Surrogate-model predictions

{"formula": "NbGe₂(0001) [P6₂22] on top of LiNbO₂(0001) [P6₃/mmc]", "xc": "surrogate r²SCAN+rVV10", "remark": "this method failed a lab check: work of separation", "ideal work of separation (W_sep) [J m-2]": 1}
{"formula": "LaZn₅(11-21) [P6/mmm] on top of Be(0001) [P6₃/mmc]", "xc": "surrogate r²SCAN+rVV10", "ideal work of separation (W_sep) [J m-2]": 2.3}
{"formula": "Pt(001) deposited on Al-terminated V₂AlC(0001)", "xc": "surrogate r²SCAN+rVV10", "remark": "this method has passed no lab check, and failed one on pairs that react", "separation work [J m-2]": 5.4}
{"formula": "Li₂S(111) [Fm-3m] on top of Ba₃Nb₂O₈(0001) [R-3m]", "xc": "surrogate r²SCAN+rVV10", "ideal work of separation (W_sep) [J m-2]": 0.7}
{"formula": "SrGa₄(112) [I4/mmm] on top of Cr(110) [Im-3m]", "xc": "surrogate r²SCAN+rVV10", "ideal work of separation (W_sep) [J m-2]": 2.5}
{"formula": "Pnma PtSi(100) on P63mc MoN(10-10)", "xc": "surrogate r²SCAN+rVV10", "ideal work of separation (W_sep) [J m-2]": 2.7}
{"formula": "Im-3m V(110) on P-43m Cu3TaS4(100)", "xc": "surrogate r²SCAN+rVV10", "remark": "this method failed a lab check: work of separation", "ideal work of separation (W_sep) [J m-2]": 2.5}
{"formula": "Nb₃Au(110) [Pm-3n] on top of YbIn(110) [Pm-3m]", "xc": "surrogate r²SCAN+rVV10", "ideal work of separation (W_sep) [J m-2]": 3}
{"formula": "CdSnAs₂(110) [I-42d] on top of WS₂(0001) [P6₃/mmc]", "xc": "surrogate r²SCAN+rVV10", "ideal work of separation (W_sep) [J m-2]": 0.2}
{"formula": "AgMg(110) deposited on MgTiO₃(0001)", "xc": "surrogate r²SCAN+rVV10", "remark": "this method failed a lab check: a work of adhesion's change between two substrates", "separation work [J m-2]": 1.1}
{"formula": "Fm-3m DyH2(111) on I41/amd Sn(100)", "xc": "surrogate r²SCAN+rVV10", "ideal work of separation (W_sep) [J m-2]": 1.4}
{"formula": "AuSn(10-11) [P6₃/mmc] on top of AuZn(111) [Pm-3m]", "xc": "surrogate r²SCAN+rVV10", "ideal work of separation (W_sep) [J m-2]": 1.8}
{"formula": "SnO₂(101) [P4₂/mnm] on top of Te(10-10) [P3₁21]", "xc": "surrogate r²SCAN+rVV10", "ideal work of separation (W_sep) [J m-2]": 0.5}
{"formula": "Lu(10-10) [P6₃/mmc] on top of MgF₂(101) [P4₂/mnm]", "xc": "surrogate r²SCAN+rVV10", "remark": "this method failed a lab check: work of separation", "ideal work of separation (W_sep) [J m-2]": 1}
{"formula": "HfSiS(001) [P4/nmm] on top of TiAl(110) [P4/mmm]", "xc": "surrogate r²SCAN+rVV10", "ideal work of separation (W_sep) [J m-2]": 1.5}
{"formula": "CoSn(0001) [P6/mmm] on top of MoSe₂(0001) [P6₃/mmc]", "xc": "surrogate r²SCAN+rVV10", "remark": "this method failed a lab check: work of separation", "ideal work of separation (W_sep) [J m-2]": 0.8}
{"formula": "Nb₂B₃(111) [Cmcm] on top of Au(111) [Fm-3m]", "xc": "surrogate r²SCAN+rVV10", "ideal work of separation (W_sep) [J m-2]": 2.7}
{"formula": "CoAl(110) deposited on HfN(110)", "xc": "surrogate r²SCAN+rVV10", "remark": "this method has passed no lab check, and failed one on pairs that react", "separation work [J m-2]": 3.5}
{"formula": "CaO(100) [Fm-3m] on top of RbF(100) [Fm-3m]", "xc": "surrogate r²SCAN+rVV10", "ideal work of separation (W_sep) [J m-2]": 0.3}
{"formula": "TiSi(110) [Pnma] on top of Rb₂TeCl₆(110) [Fm-3m]", "xc": "surrogate r²SCAN+rVV10", "remark": "this method failed a lab check: work of separation", "ideal work of separation (W_sep) [J m-2]": 1.1}
{"formula": "Hf₃Te₂(001) [I4/mmm] on top of Rb₂TeCl₆(100) [Fm-3m]", "xc": "surrogate r²SCAN+rVV10", "remark": "this method failed a lab check: work of separation", "ideal work of separation (W_sep) [J m-2]": 0.2}
{"formula": "PtCoO₂(0001) [R-3m] on top of CdAs₂O₆(10-10) [P-31m]", "xc": "surrogate r²SCAN+rVV10", "remark": "this method failed a lab check: work of separation", "ideal work of separation (W_sep) [J m-2]": 3.4}
{"formula": "Fe(110) [Im-3m] on top of YB₆(110) [Pm-3m]", "xc": "surrogate r²SCAN+rVV10", "ideal work of separation (W_sep) [J m-2]": 3.5}
{"formula": "Nb₄O₅(100) [P4₂/nmc] on top of FeNi₃(100) [Pm-3m]", "xc": "surrogate r²SCAN+rVV10", "ideal work of separation (W_sep) [J m-2]": 3.7}
{"formula": "CrB(021) [Cmcm] on top of Cu₃Sn(021) [Pmmn]", "xc": "surrogate r²SCAN+rVV10", "ideal work of separation (W_sep) [J m-2]": 3.7}
{"formula": "NiMnSb(110) [F-43m] on top of TaMoN(001) [P4/nmm]", "xc": "surrogate r²SCAN+rVV10", "ideal work of separation (W_sep) [J m-2]": 1.8}
{"formula": "Pm-3m RbAu(110) on P-4m2 InGaAs2(001) [zincblende (100)]", "xc": "surrogate r²SCAN+rVV10", "ideal work of separation (W_sep) [J m-2]": 0.9}
{"formula": "Pt(110) [Fm-3m] on top of Cu₁₅Si₄(110) [I-43d]", "xc": "surrogate r²SCAN+rVV10", "ideal work of separation (W_sep) [J m-2]": 4.4}
{"formula": "TiAl₃(001) [I4/mmm] on top of PdCoO₂(0001) [R-3m]", "xc": "surrogate r²SCAN+rVV10", "ideal work of separation (W_sep) [J m-2]": 5.6}
{"formula": "Zr₂InN(0001) [P6₃/mmc] on top of Ag₂MoO₄(111) [Fd-3m]", "xc": "surrogate r²SCAN+rVV10", "remark": "this method failed a lab check: work of separation", "ideal work of separation (W_sep) [J m-2]": 2.8}
{"formula": "P63/mmc Be(10-10) on Fm-3m Al(111)", "xc": "surrogate r²SCAN+rVV10", "ideal work of separation (W_sep) [J m-2]": 2.3}
{"formula": "Cs₂PbCl₆(100) [Fm-3m] on top of Ga₂O₃(01-12) [R-3c]", "xc": "surrogate r²SCAN+rVV10", "ideal work of separation (W_sep) [J m-2]": 0.3}